{"compound": "FeNiSb", "space_group": "P4/nmm, #129", "method": "ML-r²SCAN", "zero-point energy [meV atom⁻¹]": 29.3}
{"compound": "SnAs4S7", "space_group": "Pmn21, #31", "method": "ML-r²SCAN", "zero-point energy [meV atom⁻¹]": 34.0}
{"compound": "NiSe2", "space_group": "P-31c", "method": "ML-r²SCAN", "zero-point energy [meV atom⁻¹]": 30.4}
{"compound": "Hf2ZrPt4Te4", "space_group": "I-42m, #121", "method": "ML-r²SCAN", "zero-point energy [meV atom⁻¹]": 23.7}
{"compound": "SrVSeO6", "space_group": "P-31c, #163", "method": "ML-r²SCAN", "zero-point energy [meV atom⁻¹]": 72.2}
{"compound": "Mg4Te3S", "space_group": "Pmn21", "method": "ML-r2SCAN+rVV10", "zero-point energy [meV atom⁻¹]": 33.4}
{"compound": "PdSi2", "space_group": "Fm-3m", "method": "ML-r²SCAN", "zero-point energy [meV atom⁻¹]": 41.8}
{"compound": "Mn6Ga2B", "space_group": "P-62m, #189", "method": "ML-r²SCAN", "zero-point energy [meV atom⁻¹]": 40.3}